These calculated values have been blurred a little, so none is exact

A Cl_S substitution paired with a H_i interstitial in cubic ZnS was studied in approximate HSE06 (remark: Cl_S–H_i(+2) is lower with its parts further apart), where its transition level above valence band (+2/0) equals 1.57 eV.